Estimates for ideal, clean interfaces

| formula | method | remark | work of separation W_sep [J/m²] |
|---|---|---|---|
| CuAu(101)/CaSnO3(001) stack | surrogate r2SCAN+rVV10 | this method failed a lab check: a work of adhesion's change between two substrates | 1.19 |
| Re(0001)/body-centered cubic W(111) stack | surrogate r2SCAN+rVV10 | - | 5.14 |
| V3B2(201)/CaZrO3(001) stack | surrogate r2SCAN+rVV10 | this method failed a lab check: work of separation | 2.62 |
| PdCoO2(01-12)/SrZnF4(101) stack | surrogate r2SCAN+rVV10 | this method failed a lab check: work of separation | 1.12 |
| ThTe(110)/ZrSi2(021) stack | surrogate r2SCAN+rVV10 | - | 2.04 |
| hexagonal Si3N4(10-10)/NaHoS2(10-14) stack | surrogate r2SCAN+rVV10 | - | 1.39 |
| Cmcm VB(010) on P6222 NbGe2(0001) | surrogate r2SCAN+rVV10 | - | 4.45 |
| Fm-3m Pt(111) on Fm-3m K2S(111) | surrogate r2SCAN+rVV10 | this method failed a lab check: work of separation | 0.65 |
| Pb(111)/Li2O(110) stack | surrogate r2SCAN+rVV10 | this method failed a lab check: a work of adhesion's change between two substrates | 0.51 |
| P63/mmc Ti(0001) on Pbcn CaNb2O6(100) | surrogate r2SCAN+rVV10 | this method failed a lab check: work of separation | 0.82 |
| Os(0001)/MoN(10−11) stack | surrogate r2SCAN+rVV10 | this method has passed no lab check, and failed one on pairs that react | 4.61 |
| Mo3Ge(111)/Mg(10-10) stack | surrogate r2SCAN+rVV10 | - | 2.57 |
| PrMg(110)/hexagonal GaN(11-20) stack | surrogate r2SCAN+rVV10 | this method failed a lab check: work of separation | 2.38 |
| Pd7Se4(010)/K2PdCl4(100) stack | surrogate r2SCAN+rVV10 | this method failed a lab check: work of separation | 0.56 |
| Ru(10-11)/TiIr3(111) stack | surrogate r2SCAN+rVV10 | - | 5.84 |
| Fm-3m Au(100) on Pnma SrSnO3(010) | surrogate r2SCAN+rVV10 | this method failed a lab check: work of separation | 1.15 |
| RuGa2(010)/KrF2(101) stack | surrogate r2SCAN+rVV10 | - | 4.31 |
| Co2Si(100)/HfRu(100) stack | surrogate r2SCAN+rVV10 | - | 5.95 |
| Nb5Si3(100)/Hf3Te2(001) stack | surrogate r2SCAN+rVV10 | - | 1.54 |
| Imm2 Cu2GeTe3(101) on P63/mmc CaIn2P2(0001) | surrogate r2SCAN+rVV10 | this method failed a lab check: work of separation | 1.54 |
| Ta2Te3(20-1)/Li(100) stack | surrogate r2SCAN+rVV10 | - | 1.32 |
| Tl(0001)/quartz-structured GeO2(0001) stack | surrogate r2SCAN+rVV10 | this method failed a lab check: a work of adhesion's change between two substrates | 0.47 |
| cubic La(100)/LaNbO4(110) stack | surrogate r2SCAN+rVV10 | this method failed a lab check: work of separation | 1.23 |
| ScS(100)/SrZnO2(100) stack | surrogate r2SCAN+rVV10 | this method failed a lab check: work of separation | 0.81 |
| β-Co(100)/LuS(100) stack | surrogate r2SCAN+rVV10 | - | 2.15 |
| TaB2(0001)/KErTe2(10-14) stack | surrogate r2SCAN+rVV10 | this method failed a lab check: work of separation | 1.53 |
| MoP2(021)/TaSi2(10-11) stack | surrogate r2SCAN+rVV10 | - | 2.66 |
| FeAl3Si2(100)/SrN6(001) stack | surrogate r2SCAN+rVV10 | this method failed a lab check: work of separation | 0.63 |
| Cd(0001)/HfSi2(111) stack | surrogate r2SCAN+rVV10 | this method has passed no lab check, and failed one on pairs that react | 1.31 |
| TmAu(100)/ferroelectric orthorhombic HfO2(110) stack | surrogate r2SCAN+rVV10 | this method failed a lab check: work of separation | 2.24 |
| Fm-3m TaN(100) on Cmcm CaAg(111) | surrogate r2SCAN+rVV10 | - | 1.58 |
| MoSi2(001)/Bi3Se4(0001) stack | surrogate r2SCAN+rVV10 | - | 1.51 |